Surrogate-model predictions for materials that may not exist (not simulated directly).

Sn4GeS6 in Cc, neutral Sn vacancy, Sn-rich | ML-r2SCAN+rVV10 | energy of formation: 1.42 eV
monoclinic Sn2ZnSiO5 in P21, temperature: 300 K | ML-r2SCAN | lattice thermal conductivity without isotope scattering: 1.25 W/mK
tetragonal MnLiKS2 in I-4m2 | ML-r2SCAN | static dielectric constant ε_0: 8.7
Pd(111)/monolayer MoSi2N4 contact | ML-r2SCAN+rVV10 with HSE06 band edges (remark: this method failed a lab check) | Φ_Bn: 0.70 eV
tetragonal Zn3SiO5 in P4/ncc, (100) facet | ML-r2SCAN+rVV10 | ionization energy: 6.52 eV
Sr3Pt2O6 in C2/c, at 300 K | ML-r2SCAN | lattice thermal conductivity without isotope scattering: 4.8 W/mK
trigonal GeV2S4 in P-3m1, carriers: electrons | ML-HSE06 with spin-orbit coupling where it matters, over all directions | average electron effective mass: 1.02 m_e
TiN(100)/monolayer MoSi2N4 contact | ML-r2SCAN+rVV10 with HSE06 band edges (remark: this method failed a lab check) | Φ_Bn: -0.09 eV
monoclinic TiBa2OF6 in Cc, interstitial beryllium | ML-HSE06 (remark: further charges may be stable) | (+/0) CTL above the VBM: 4.91 eV
trigonal Ta2MgN4 in P-3m1, (10-11) facet | ML-r2SCAN | ionization energy: 5.36 eV
α-aluminum, dilute solid solution of iridium | ML-r2SCAN | heat of solution ΔH_sol from the pure element: -2.21 eV
tetragonal HfSiS(001)/trigonal SrMg2As2(10-11) | ML-r2SCAN+rVV10 with HSE06 band edges (remark: this method failed a lab check) | Φ_Bn: 1.85 eV
β-Al0.75Ga1.25O3/β-Al1.5Ga0.5O3 interface, pseudomorphic on β-AlIn0.25Ga0.75O3(001) | an ML model of a dielectric-dependent hybrid+SOC (remark: this method failed a lab check) | barrier height for electrons going from β-Al0.75Ga1.25O3 to β-Al1.5Ga0.5O3: 0.65 eV
orthorhombic InS(100) covered by tetragonal FeNi(100) | ML-r2SCAN+rVV10 (remark: this method failed a lab check) | separation work: 2.12 J/m²
YRh(BO3)2 in I4/mmm | ML-r2SCAN+U | bulk modulus B_0: 194 GPa
tetragonal ZrMg2O4 in I4/mmm, vacant oxygen site | ML-DD-RSH-CAM (remark: further charges may be stable) | (+/0) CTL above the VBM: 5.02 eV
Ge2TeSe in P21/m, (101) surface | ML-r2SCAN+rVV10 | surface energy: 0.30 J/m²
cubic Sn3CaTe4 in I-43m, substitutional iodine impurity at the tellurium site | ML-r2SCAN with HSE06 band edges (remark: further charges may be stable) | (+/0) CTL above the VBM: 0.88 eV
monoclinic SnAuCu4 in C2/m | ML-LDA | modulus of rigidity: 36.9 GPa
triclinic C16H15ClBr2O2P in P-1 | ML-r2SCAN+rVV10 | average electron effective mass: 6.7 m_e
monoclinic Al14Ni16SiB in Cm | ML-r2SCAN | modulus of rigidity: 85 GPa
amorphous Zr90Ni10 oxynitride with 80% N | ML-r2SCAN (remark: a learned potential made the glass) | ε_s: 29.6
orthorhombic Li2Na2SeO6 in Fddd | ML-r2SCAN | optical permittivity ε_opt: 2.57
tetragonal Cu3In2K3Sb3P in I-42d, temperature: 300 K | ML-r2SCAN | lattice thermal conductivity without isotope scattering: 1.02 W/mK